Properties predicted by machine learning for possibly hypothetical materials

Formula  Space group  Functional  Result
Ba6AuN  P-31m, #162  ML-r2SCAN+rVV10  ΔE<sub>f</sub> -0.4 eV atom⁻¹
NaGeCl3  P21/c  ML-r2SCAN+rVV10  hole effective mass m<sub>h</sub>* 2.4 m₀